A fitted model's guesses for materials that may not exist (not calculations)

With ML-hybrid DFT (HSE06), we obtain for CaP2O6 (P21/c) an estimated electronic band gap of 7.64 eV.
With ML-hybrid DFT (HSE06), we obtain for Sr10Ge6F (I-42m) an estimated electronic band gap of 0.00 eV.
With ML-hybrid DFT (HSE06), we obtain for VRb3S4 (Pnma) an estimated electronic band gap of 2.75 eV.
Calculations on MnAl4As4Te (R3m) with ML-hybrid DFT (HSE06) yield an estimated electronic band gap of 1.71 eV.
With ML-hybrid DFT (HSE06), we obtain for Bi2Pb3Te6 (C2/m) an estimated electronic band gap of 0.84 eV.
Calculations on Nd2LiRbS4O16 (C2/c) with ML-hybrid DFT (HSE06) (remark: 4f levels left out) yield an estimated electronic band gap of 7.62 eV.
Calculations on ZnNi5F8 (I-4) with ML-hybrid DFT (HSE06) yield an estimated electronic band gap of 2.60 eV.
Calculations on C6H16N6NiO2 (P-1) with ML-hybrid DFT (HSE06) yield an estimated electronic band gap of 4.06 eV.